Within ML-r²SCAN, amorphous aluminum silicon oxynitride (Si/(Al+Si) = 0.25, N/(N+O) = 0.4) (remark: a learned potential made the glass) is found to have a static dielectric constant of 8.8. Within ML-r²SCAN, a-Ge₀.₅₄Ti₀.₂₈La₀.₁₈O₁.₉₁ (remark: a learned potential made the glass) is found to have a static dielectric constant of 13.9. Within ML-r²SCAN, a-Te₀.₉₂O₀.₀₈ (2.335 g/cm3) (remark: a learned potential made the glass) is found to have a static dielectric constant of 34.7. Within ML-r²SCAN, amorphous Bi64Lu36 oxynitride with 76% N (remark: a learned potential made the glass) is found to have a static dielectric constant of 24.1. Within ML-r²SCAN, amorphous Si64Ti18La18 oxide (remark: a learned potential made the glass) is found to have a static dielectric constant of 9.0. a-Hf₀.₆₁Ti₀.₂Y₀.₁₉O₁.₉ was studied in ML-r²SCAN (remark: a learned potential made the glass), where its static dielectric constant equals 20.8. a-Se₀.₄₉C₀.₃₂Si₀.₁₉ was studied in ML-r²SCAN (remark: a learned potential made the glass), where its static dielectric constant equals 7.30. a-Zn₀.₅In₀.₂₂Si₀.₁₅Mg₀.₁₃O₁.₂₆ was studied in ML-r²SCAN (remark: a learned potential made the glass), where its static dielectric constant equals 11.7.